# Machine-learning estimates for known or invented materials

## Ba$_{2}$MgN$_{3}$Sm (P$\bar{1}$, #2), (100) slab
ML-r2SCAN meta-GGA results
remark: 4f levels left out
ionization energy: 1.83 eV

## Cd2HgTe3 (Cmc21), (110) surface
ML-r2SCAN+rVV10 results
ionization energy: 5.46 eV

## Pd$_{3}$Rb$_{2}$Se$_{4}$ (Fmmm, #69), (001) slab
ML-r2SCAN+rVV10 results
ionization energy: 3.75 eV

## B$_{3}$O$_{6}$Sb (C2, #5), (20$\bar{1}$) slab
ML-r2SCAN meta-GGA results
ionization energy: 7.66 eV

## LiMgAlP2 (Pna21), (010) surface
ML-r2SCAN meta-GGA results
ionization energy: 4.83 eV

## BeMgS$_{4}$Zn$_{2}$ (I$\bar{4}$2m, #121), (102) slab
ML-r2SCAN+rVV10 results
ionization energy: 6.51 eV

## Ca$_{2}$N$_{6}$Na$_{2}$Th$_{3}$ (R$\bar{3}$m, #166), (11$\bar{2}$0) slab
ML-r2SCAN meta-GGA results
ionization energy: 2.67 eV

## La2Ti3O9 (P-1), (-111) surface
ML-r2SCAN meta-GGA results
ionization energy: 6.57 eV

## O$_{4}$PRbZn (P2$_{1}$, #4), (001) slab
ML-r2SCAN meta-GGA results
ionization energy: 5.59 eV

## Be$_{2}$LaN$_{4}$P (I$\bar{4}$, #82), (001) slab
ML-r2SCAN meta-GGA results
ionization energy: 4.08 eV

## ordered Na$_{1.5}$Li$_{1.5}$As (P2$_{1}$2$_{1}$2$_{1}$, #19), (001) slab
ML-DFT (PBEsol) results
ionization energy: 2.58 eV

## Cs$_{6}$GaSb$_{4}$Tl (P$\bar{1}$, #2), (101) slab
ML-r2SCAN meta-GGA results
ionization energy: 2.49 eV

## I$_{2}$MgO$_{6}$ (P3, #143), (0001) slab
ML-r2SCAN+rVV10 results
ionization energy: 6.61 eV

## Li$_{2}$Se$_{4}$SnZn (I$\bar{4}$, #82), (100) slab
ML-r2SCAN meta-GGA results
ionization energy: 6.04 eV

## AgAlS$_{4}$Si (P1, #1), (112) slab
ML-r2SCAN+rVV10 results
ionization energy: 6.22 eV

## Ba2AmHfO6 (P4/mmm), (112) surface
ML-r2SCAN meta-GGA results
ionization energy: 4.33 eV